Wherever a method is named below, the value is a machine-learned estimate of what it would give, not a calculation or measurement. Some random noise has been added.

System: the In(101)/TeO$_2$(101) interface with 5.8 N atoms per square nanometre (remark: this method failed a lab check: a work of adhesion's change between two substrates); functional: ML-r2SCAN+rVV10; impurity-modified work of separation: 0.40 J m⁻².
The table lists the ML-DFT-r2SCAN segregation energy (final minus initial energy as the dopant leaves the semiconductor interior for the best interface site) for one Mg atom in place of a host Si atom at the boundary between SiGe(100) and a film of WSi$_2$ (remark: an idealized interface) as about -1.7 eV.
Within ML-DFT-HSE06, the binding energy (positive if they attract) (between neutral defects) for a defect pair of substitutional zirconium on the silicon site and aluminum in an interstitial position in zinc-blende Si0.5Ge0.5 (an ordered alloy) comes to 3.0 eV.
The ML-DFT-HSE06 number for the pairing energy (neutral pair from neutral constituents, > 0 is attractive) of the platinum-cobalt pair (Pt_Zn–Co_Zn) in zinc oxide is 2.1 eV.
The ML-DFT-HSE06 prediction for the binding energy (positive if they attract) (between neutral defects) of the Si-W pair (Si<sub>O</sub>–W<sub>i</sub>) in C-type yttria is 4.2 eV.
The value we adopt for the ML-DFT-HSE06 pairing energy for neutral defects (energy released on pairing) of Se_Ge–Zr_i in zinc-blende SiGe (F-43m, #216, alloy in an ordered configuration) is 1.2 eV.
Estimated relaxed work of adhesion for the Pb(001)/Y$_2$SiO$_5$(001) junction incorporating 4.1 atoms/nm² of F (remark: not checked against measurements) (ML-DFT-r2SCAN): 1.14 J m⁻².
For a system consisting of a vacancy of As next to La on Ga's site in zinc-blende GaAs (F-43m), the ML-DFT-HSE06 Eb for neutral pair from neutral constituents (> 0 is attractive) is about 2.3 eV.
Checked the ML-DFT-HSE06 pairing energy (neutral defects, energy released on pairing) for Li on Ti's site next to interstitial Ru in tetragonal SrTiO3 (I4/mcm) and got 5.6 eV.
ML-DFT-r2SCAN | the Li_i defect at the boundary between Si(110) and a film of ErSi (CrB type) (remark: an idealized interface) | interfacial segregation energy | -0.1 eV
The ML-r2SCAN+rVV10 functional places the separation energy per unit area (after relaxation, impurity kept on the side that minimizes the energy) for the Ag(001)/polar orthorhombic hafnia-structured ZrO$_2$(100) junction incorporating C at an areal density of 8.7 nm^-2 (remark: this method failed a lab check: a work of adhesion's change between two substrates) at 0.4 J m⁻².
For reference, the ML-DFT-HSE06 binding energy of the complex for neutral pair from neutral constituents (> 0 is attractive) for a substitutional Bi impurity at the O site adjacent to a substitutional Ba impurity at the La site in hexagonal lanthanum sesquioxide is 0.5 eV.
ML-DFT-r2SCAN predicts the dopant segregation energy (best interface site relative to the semiconductor interior, negative if the interface is preferred) for V$_3$Si on Si(110) with an interstitial Pd atom at the interface (remark: an idealized interface) to be -1.99 eV.
Checked the ML-DFT-HSE06 binding energy (positive if they attract) (between neutral defects) for beryllium at the germanium position adjacent to an interstitial titanium atom in α-quartz germanium oxide and got about 6.4 eV.
